A fitted model's guesses for real and hypothetical materials (not simulated directly).

With ML-r2SCAN+rVV10 with HSE06 band edges, we obtain for ML MoSSe (Se side down) supported on zirconium silicon sulfide (remark: this method failed a lab check) an electron injection barrier of 1.25 eV. Calculations on ML hafnium diselenide supported on nickel monoaluminide (110) with ML-r2SCAN+rVV10 with HSE06 band edges (remark: this method failed a lab check) yield an electron injection barrier of 0.24 eV. With ML-r2SCAN+rVV10 with HSE06 band edges, we obtain for monolayer ZrSe2 on Fe(110) (remark: this method failed a lab check) an electron injection barrier of 0.31 eV. With ML-r2SCAN+rVV10 with HSE06 band edges, we obtain for monolayer SnSe2 on Pd(100) (remark: this method failed a lab check) an electron injection barrier of 0.15 eV. Calculations on monolayer SnS on Tl(10-10) with ML-r2SCAN+rVV10 with HSE06 band edges (remark: this method failed a lab check) yield an electron injection barrier of 0.66 eV. With ML-r2SCAN+rVV10 with HSE06 band edges, we obtain for monolayer GaSe on Ta2Se (remark: this method failed a lab check) an electron injection barrier of 0.50 eV. With ML-r2SCAN+rVV10 with HSE06 band edges, we obtain for ML palladium disulfide supported on tungsten disilicide (110) (remark: this method failed a lab check) an electron injection barrier of 0.72 eV. With ML-r2SCAN+rVV10 with HSE06 band edges, we obtain for ML hafnium disulfide supported on Ti3C2Cl2 (remark: this method failed a lab check) an electron injection barrier of 0.24 eV. With ML-r2SCAN+rVV10 with HSE06 band edges, we obtain for ML zirconium trisulfide supported on titanium diselenide (remark: this method failed a lab check) an electron injection barrier of 0.77 eV. Calculations on monolayer phosphorene on Rh(100) with ML-r2SCAN+rVV10 with HSE06 band edges (remark: this method failed a lab check) yield an electron injection barrier of 0.38 eV. With ML-r2SCAN+rVV10 with HSE06 band edges, we obtain for ML indium monoselenide supported on tantalum carbide (100) (remark: this method failed a lab check) an electron injection barrier of -0.01 eV. With ML-r2SCAN+rVV10 with HSE06 band edges, we obtain for monolayer InSe on ZrSiTe (remark: this method failed a lab check) an electron injection barrier of 0.86 eV. With ML-r2SCAN+rVV10 with HSE06 band edges, we obtain for ML tin monoxide supported on Ti3C2Cl2 (remark: this method failed a lab check) an electron injection barrier of 2.50 eV. Calculations on ML platinum ditelluride supported on iridium oxide (110) with ML-r2SCAN+rVV10 with HSE06 band edges (remark: this method failed a lab check) yield an electron injection barrier of 0.81 eV. With ML-r2SCAN+rVV10 with HSE06 band edges, we obtain for monolayer BiOI on Y(0001) (remark: this method failed a lab check) an electron injection barrier of -0.76 eV. Calculations on monolayer phosphorene on Pd(111) with ML-r2SCAN+rVV10 with HSE06 band edges (remark: this method failed a lab check) yield an electron injection barrier of 0.50 eV. With ML-r2SCAN+rVV10 with HSE06 band edges, we obtain for monolayer phosphorene on In(101) (remark: this method failed a lab check) an electron injection barrier of 0.33 eV. With ML-r2SCAN+rVV10 with HSE06 band edges, we obtain for ML indium monoselenide supported on purple plague (111) (remark: this method failed a lab check) an electron injection barrier of 0.19 eV. With ML-r2SCAN+rVV10 with HSE06 band edges, we obtain for ML indium monoselenide supported on titanium(10-11) (remark: this method failed a lab check) an electron injection barrier of 0.91 eV. With ML-r2SCAN+rVV10 with HSE06 band edges, we obtain for monolayer phosphorene on Al(111) (remark: this method failed a lab check) an electron injection barrier of 0.41 eV. With ML-r2SCAN+rVV10 with HSE06 band edges, we obtain for ML zirconium trisulfide supported on tungsten(110) (remark: this method failed a lab check) an electron injection barrier of -0.04 eV. Calculations on monolayer MoSSe (S side down) on VS2 with ML-r2SCAN+rVV10 with HSE06 band edges (remark: this method failed a lab check) yield an electron injection barrier of 1.11 eV. With ML-r2SCAN+rVV10 with HSE06 band edges, we obtain for ML tungsten disulfide supported on iridium(110) (remark: this method failed a lab check) an electron injection barrier of 0.94 eV. Calculations on ML bismuth oxybromide supported on Nb2CS2 with ML-r2SCAN+rVV10 with HSE06 band edges (remark: this method failed a lab check) yield an electron injection barrier of 0.86 eV.